Approximate values: calculated results with some random noise added.

Based on approximate r²SCAN, the metastable E(1−/0) - E_VBM for a Ga_Mg-Hᵢ pair in MgO (magnesium oxide) is estimated at 6.20 eV.
Property: E(0/2+) - E_VBM; system: P on C's site next to interstitial H in 4H-SiC (P63mc); approximate r²SCAN value: about 0.7 eV.
Approximate HSE06+SOC | the Se-on-Si defect in atomic layer 1 (site 1, next to 4 Si atoms) of the Si/amorphous Ti₀.₅₀Si₀.₅₀ junction, sample 19 | energy of segregation from the bulk | about -1.23 eV
Within the approximate HSE06 approximation, the E_CBM - E(1−/0) for an Al_Sc-Mg_Sc pair in bixbyite scandium oxide takes the value about 4.6 eV.
For a system consisting of 6H-SiC(0001) covered by LaRh₃ (remark: this method failed its lab check), the approximate r²SCAN with HSE06 band edges n-type Schottky barrier height is 1.59 eV.
The value we adopt for the approximate r²SCAN metastable E(0/1+) - E_VBM of a Ca_Y-N_O pair in C-type yttrium oxide is about 2.02 eV.
We report the approximate HSE06 three-dimensional migration energy for Naᵢ diffusion in Ge (germanium) (+1 charge state) as 0.70 eV.
For F on O's site next to N on O's site in alpha-quartz GeO2 (P3121) (remark: F_O–N_O(+1) has rearranged away from the named sites; F_O–N_O(0) has rearranged away from the named sites), approximate HSE06 gives the E_CBM - E(0/1+) as about 4.67 eV.
When vacancy-mediated Ti diffusion on the Ir sublattice in Ir (iridium) is treated with approximate r²SCAN, the formation energy ΔEf per vacancy is 2.07 eV.
The entry for an orthorhombic Ca₂SnO₄(101)/cubic GaP(110) junction records the approximate r²SCAN+rVV10 with HSE06 band edges valence band offset Ev(Ca₂SnO₄) − Ev(GaP) as -2.25 eV.
Going by approximate HSE06, the E(0/2+) - E_VBM for a Cl_Te-Hᵢ pair in CdTe (cadmium telluride) should be about 0.89 eV.
The segregation energy from bulk In₀.₅Ga₀.₅P that approximate r²SCAN assigns to a substitutional Ge impurity (Ga or In site) at the In₀.₅Ga₀.₅P/GaAs(001) interface (1.56×10¹⁴ atoms/cm²) is -0.07 eV.
